Machine-learning estimates, not calculations

## P6/mmm MgB2(0001) on Fm-3m TaC(100)
ML-predicted r2SCAN+rVV10 results
interfacial work of separation: 3.12 J m-2

## NdGa2(0001) on top of ZrNi3(10-10)
ML-predicted r2SCAN+rVV10 results
interfacial work of separation: 3.51 J m-2

## P42/nmc ZrO2(100) on Pm-3m RbCaF3(110)
ML-predicted r2SCAN+rVV10 results
interfacial work of separation: 1.56 J m-2

## LiTl(100) on top of BaGeO3(001)
ML-predicted r2SCAN+rVV10 results
remark: this method failed a lab check: work of separation
interfacial work of separation: 0.87 J m-2